amorphous Al48Hf27Ba25 oxide | ML-r2SCAN+rVV10 (remark: a learned potential made the glass) | mass density 5.45 g/cm3
orthorhombic Cs$_{2}$AgTaSe$_{4}$ in Fddd | ML-r²SCAN | optical dielectric constant calculated with r2SCAN 4.15
ML PtTe$_{2}$/PdBi$_{2}$ interface | ML-r2SCAN+rVV10 | ideal work of separation (unrelaxed) 0.46 J/m2
amorphous Ge40Te46Se14 | ML-r2SCAN+rVV10 (remark: a learned potential made the glass) | Young modulus 23.9 GPa
hexagonal Y$_{2}$Bi$_{6}$P$_{3}$H$_{3}$O$_{18}$ in P6$_{3}$/m | ML-r²SCAN (remark: without LO-TO splitting) | highest phonon wavenumber at q = 0 (without LO–TO splitting) 2710 cm⁻¹
ZrB12 on InGaAs2(001) | ML-r2SCAN with HSE06 band edges (remark: this method failed a lab check) | barrier height Φ$_{Bn}$ -0.18 eV
TaMoN on AlGaAs$_{2}$(001) | ML-r²SCAN | interface energy 0.37 J/m2
WN on Ge(111) | ML-r2SCAN with HSE06 band edges (remark: this method failed a lab check) | barrier height Φ$_{Bn}$ 0.46 eV